Neural-network predictions (not calculations)

Task: estimate the ML-r²SCAN+rVV10 result for Na4Li6Zn5I15Br5 in No. 113.
Answer: hole eff. mass (ab plane) 1.49 m0

Q: What does ML-r2SCAN give for HfNi2Te in Pnma?
A: The ħω_p (max) is 1.74 eV.

Q: What does ML-r2SCAN give for Zr3InS in Pm-3m?
A: The optical reflectivity R at 633 nm is 51.9 %.

Q: What does ML-r²SCAN+U give for Ag2SrTa5 in No. 55?
A: The elastic tensor component C44 is 36.4 GPa.

Q: What does ML-r2SCAN give for Si(SO3)2 in No. 14 (T = 300 K)?
A: The percentage contribution of tunneling to thermal conductivity is 3.2.

Q: What does ML-r2SCAN give for the (112) surface of MoAl4 in I4/m?
A: The isotropic part of the surface stress tensor (positive for tension) is 1.51 N/m.

Q: What does ML-r2SCAN give for Zr9Mo4O3 in No. 194?
A: The largest gap in the phonon spectrum is 81 cm⁻¹.

Q: What does ML-r²SCAN+rVV10 give for Ba6AlSb2 in Fm-3m?
A: The density of states at the Fermi energy is 0.457 per eV per atom.